{"formula": "1L PtS2 in contact with AuAl2(111)", "xc": "ML-r2SCAN+rVV10", "unrelaxed work of separation W_sep [J/m2]": 1.1}
{"formula": "monolayer MoSSe (Se side down) on ZrSiS", "xc": "ML-r2SCAN+rVV10", "unrelaxed work of separation W_sep [J/m2]": 0.3}
{"formula": "1L GeS in contact with HfTe2", "xc": "ML-r2SCAN+rVV10", "unrelaxed work of separation W_sep [J/m2]": 0.3}
{"formula": "1L ZrS2 in contact with TiS2", "xc": "ML-r2SCAN+rVV10", "unrelaxed work of separation W_sep [J/m2]": 0.2}
{"formula": "1L arsenene in contact with Tl(0001)", "xc": "ML-r2SCAN+rVV10", "unrelaxed work of separation W_sep [J/m2]": 0.5}
{"formula": "monolayer ZrSe2 on VSe2", "xc": "ML-r2SCAN+rVV10", "unrelaxed work of separation W_sep [J/m2]": 0.3}
{"formula": "monolayer ZrS3 on Tl(0001)", "xc": "ML-r2SCAN+rVV10", "unrelaxed work of separation W_sep [J/m2]": 0.5}
{"formula": "1L WSSe (Se side down) in contact with Cu(110)", "xc": "ML-r2SCAN+rVV10", "unrelaxed work of separation W_sep [J/m2]": 0.9}
{"formula": "monolayer WS2 on CoSi2(110)", "xc": "ML-r2SCAN+rVV10", "unrelaxed work of separation W_sep [J/m2]": 0.5}
{"formula": "1L PdS2 in contact with TaN(110)", "xc": "ML-r2SCAN+rVV10", "unrelaxed work of separation W_sep [J/m2]": 4.8}
{"formula": "1L MoSSe (Se side down) in contact with VTe2", "xc": "ML-r2SCAN+rVV10", "unrelaxed work of separation W_sep [J/m2]": 0.3}
{"formula": "1L α-In2Se3 (tetrahedral In down) in contact with PdTe2", "xc": "ML-r2SCAN+rVV10", "unrelaxed work of separation W_sep [J/m2]": 0.3}
{"formula": "monolayer ZrNCl on NbS2", "xc": "ML-r2SCAN+rVV10", "unrelaxed work of separation W_sep [J/m2]": 0.2}
{"formula": "1L GaSe in contact with W(110)", "xc": "ML-r2SCAN+rVV10", "unrelaxed work of separation W_sep [J/m2]": 1.8}
{"formula": "1L SnS2 in contact with Al(100)", "xc": "ML-r2SCAN+rVV10", "unrelaxed work of separation W_sep [J/m2]": 7.5}
{"formula": "monolayer SnS2 on AuAl2(111)", "xc": "ML-r2SCAN+rVV10", "unrelaxed work of separation W_sep [J/m2]": 3.1}
{"formula": "monolayer ZrS2 on V(110)", "xc": "ML-r2SCAN+rVV10", "unrelaxed work of separation W_sep [J/m2]": 3.4}
{"formula": "1L PtS2 in contact with Cu(111)", "xc": "ML-r2SCAN+rVV10", "unrelaxed work of separation W_sep [J/m2]": 1.3}
{"formula": "monolayer α-In2Se3 (tetrahedral In down) on NiSi2(111)", "xc": "ML-r2SCAN+rVV10", "unrelaxed work of separation W_sep [J/m2]": 0.3}
{"formula": "1L WSSe (Se side down) in contact with Al(100)", "xc": "ML-r2SCAN+rVV10", "unrelaxed work of separation W_sep [J/m2]": 0.4}
{"formula": "1L WSe2 in contact with NbC(100)", "xc": "ML-r2SCAN+rVV10", "unrelaxed work of separation W_sep [J/m2]": 0.6}
{"formula": "1L MoSSe (Se side down) in contact with Au(111)", "xc": "ML-r2SCAN+rVV10", "unrelaxed work of separation W_sep [J/m2]": 0.6}
{"formula": "1L PtSe2 in contact with Au(111)", "xc": "ML-r2SCAN+rVV10", "unrelaxed work of separation W_sep [J/m2]": 0.8}
{"formula": "1L MoS2 in contact with TiS2", "xc": "ML-r2SCAN+rVV10", "unrelaxed work of separation W_sep [J/m2]": 0.3}